# Predictions of a model fitted to DFT for possibly hypothetical materials

non-crystalline Si0.6Ti0.4O1.042N0.639 by an ML model of a learned potential -> dens. 3.2 g/cc
(0001)-oriented Tb2MgFe3 surface [No. 166] by ML-r2SCAN -> CO adsorption energy (r2SCAN) -2.6 eV
non-crystalline 70ZnO-19SnO2-11GeO2 (mol%) by ML-r²SCAN+rVV10 (remark: a learned potential made the glass) -> formation energy E_f -1.6 eV per atom
NiMnTe4 [No. 162] by ML-r²SCAN+rVV10 -> bulk modulus 40 GPa